# Properties predicted by machine learning for known or invented materials (not first-principles results)

Task: estimate the ML-r²SCAN+rVV10 result for B2P [C2/m].
Answer: zero-point energy correction 112 meV per atom